Sr2Ru2O7 (space group C2); ML-r²SCAN; ΔH_f -1.93 eV per atom
AgZn2ScSe4 (space group I-42m), neutral Sc monovacancy, Sc-rich; ML-r²SCAN; E_form 6.43 eV